melt-quenched amorphous lanthanum silicon titanium oxynitride (Si/(La+Si+Ti) = 0.26, Ti/(La+Si+Ti) = 0.14, N/(N+O) = 0.12)
functional: ML-r²SCAN
remark: a learned potential made the glass
energy of formation per atom: -3.20 eV per atom

O2SrZn (Pnma), C dopant on an O site (C(O))
functional: ML-r²SCAN with HSE06 band edges
remark: further charges may be stable
(0/-) defect level above the top of the valence band: 2.80 eV